Estimated by a model fitted to DFT

{"compound": "B2 PrMg (110) grown on tetragonal Cr5B3 (101)", "method": "ML-predicted r²SCAN+rVV10", "W_sep [J/m²]": 3.52}
{"compound": "orthorhombic Y4C5 (100) grown on wurtz-stannite Cu2MgSiS4 (010)", "method": "ML-predicted r²SCAN+rVV10", "remark": "this method failed a lab check: work of separation", "W_sep [J/m²]": 0.99}
{"compound": "body-centered tetragonal In (101) grown on orthorhombic Ni2Ge (101)", "method": "ML-predicted r²SCAN+rVV10", "W_sep [J/m²]": 2.13}
{"compound": "orthorhombic V3B4 (001) grown on tetragonal InBi (001)", "method": "ML-predicted r²SCAN+rVV10", "W_sep [J/m²]": 2.36}
{"compound": "cubic ScSb (100) grown on cubic SrPd2 (100)", "method": "ML-predicted r²SCAN+rVV10", "W_sep [J/m²]": 1.75}
{"compound": "Pnma Sr2Sn(101) on Pnma GeS(100)", "method": "ML-predicted r²SCAN+rVV10", "W_sep [J/m²]": 1.04}
{"compound": "cubic LaPt2 (111) grown on cubic Sc3InN (111)", "method": "ML-predicted r²SCAN+rVV10", "W_sep [J/m²]": 2.88}
{"compound": "hexagonal Tc (10-11) grown on bcc Na (100)", "method": "ML-predicted r²SCAN+rVV10", "W_sep [J/m²]": 1.39}
{"compound": "R-3m KBiS2(11-20) on P3121 BaZnO2(10-10)", "method": "ML-predicted r²SCAN+rVV10", "W_sep [J/m²]": 0.77}
{"compound": "Pb(001) on HfO2(111) (baddeleyite structure)", "method": "ML-predicted r²SCAN+rVV10", "remark": "this method failed a lab check: a work of adhesion's change between two substrates", "W_sep [J/m²]": 0.45}
{"compound": "hexagonal BeO (0001)A grown on antifluorite K2S (111)", "method": "ML-predicted r²SCAN+rVV10", "W_sep [J/m²]": 0.91}
{"compound": "tetragonal MoSi2 (001) grown on cubic LiI (100)", "method": "ML-predicted r²SCAN+rVV10", "remark": "this method failed a lab check: work of separation", "W_sep [J/m²]": 0.33}